* K₂P₂S₆ (Immm): ML-r²SCAN+rVV10 valence-band density-of-states effective mass 2.76 mₑ
* CaYAgO3 (C2/m): ML-DFT (r2SCAN) valence-band density-of-states effective mass 3.26 mₑ
* B₁₀H₁₀Br₂CdN₂ (Pnnm): ML-r²SCAN+rVV10 valence-band density-of-states effective mass 4.9 mₑ
* Li(CaF₂)₃(AsF₆) (P3m1): ML-r²SCAN+rVV10 valence-band density-of-states effective mass 18.1 mₑ
* RuSe₈Cl₂ (C2/c): ML-r²SCAN+rVV10 valence-band density-of-states effective mass 4.0 mₑ
* Fe₇Ge₃S₁₃ (Cc): ML-DFT (r2SCAN) valence-band density-of-states effective mass 6.6 mₑ
* GaBiH₆O₆ (Pmm2): ML-DFT (r2SCAN) valence-band density-of-states effective mass 2.27 mₑ
* NiYMn2O5 (P4/nmm): ML-hybrid DFT (HSE06) valence-band density-of-states effective mass 3.07 mₑ
* Ba₂SrB₆O₁₂ (R3̄c): ML-DFT (r2SCAN) valence-band density-of-states effective mass 5.8 mₑ
* CuB2S4O16 (P-1): ML-DFT (r2SCAN) valence-band density-of-states effective mass 12.4 mₑ
* Hf₂ZnTeO₆ (P1): ML-r²SCAN+U valence-band density-of-states effective mass 4.1 mₑ
* SrCa₂AsCl₃ (P4/mmm): ML-r²SCAN+rVV10 valence-band density-of-states effective mass 0.98 mₑ
* sodium silicide (I4₁/acd): ML-DFT (r2SCAN) valence-band density-of-states effective mass 1.54 mₑ
* AgBi₂Sb₃O₁₁ (Pn3̄): ML-DFT (r2SCAN) valence-band density-of-states effective mass 21.3 mₑ
* LaFeS₃ (lanthanum iron sulfide) (Pnma): ML-DFT (r2SCAN) valence-band density-of-states effective mass 1.51 mₑ
* germanium selenide (Pca2₁): ML-r²SCAN+rVV10 valence-band density-of-states effective mass 1.03 mₑ
* Ga₂PoS₄ (I4/m): ML-DFT (r2SCAN) valence-band density-of-states effective mass 2.72 mₑ
* C₁₀H₄O₂Se₄ (P1̄): ML-r²SCAN+rVV10 valence-band density-of-states effective mass 3.04 mₑ
* C₉H₁₂Br₂TiN₄O₃ (P1̄): ML-r²SCAN+rVV10 valence-band density-of-states effective mass 6.7 mₑ
* Na2ThN3 (C2/m): ML-r²SCAN+rVV10 valence-band density-of-states effective mass 4.4 mₑ
* C16H12N2CdO8S4 (P-1): ML-r²SCAN+rVV10 valence-band density-of-states effective mass 7.7 mₑ
* Be3SiPS2Cl3 (Pmmm): ML-r²SCAN+rVV10 valence-band density-of-states effective mass 2.42 mₑ
* C18H10F2Ti2O (P-1): ML-r²SCAN+rVV10 valence-band density-of-states effective mass 8.3 mₑ
* RbPb₂LaSe₄ (rubidium lead lanthanum selenide) (P2/m): ML-r²SCAN+rVV10 valence-band density-of-states effective mass 0.72 mₑ